Calculated results with some random noise added

Crystal	Space group	System	Method	Result
monoclinic Ga2O3	-	Sn at a site normally held by Ga as a nearest neighbour of one O atom in an interstitial position	approximate HSE06	binding energy (positive if they attract) (between neutral defects) 1.53 eV
wurtzite GaN	P63mc	F_N-Fe_Ga pair	approximate HSE06	energy gain upon F_N(+2) + Fe_Ga(-1) → F_N–Fe_Ga(+1) 1.74 eV